| compound | theory | remark | barrier height for electrons going from the first layer to the second layer [eV] |
|---|---|---|---|
| PbTiO₃/BaTiO₃ heterostructure on a (001) SrTiO₃ substrate | an ML model of a dielectric-dependent hybrid + SOC | this method failed a lab check | -0.05 |
| BaTiO₃/LaₓY₁₋ₓScO₃ (x = 0.5) heterostructure on a (001) PbSnO₃ substrate | an ML model of a dielectric-dependent hybrid + SOC | this method failed a lab check | 2.77 |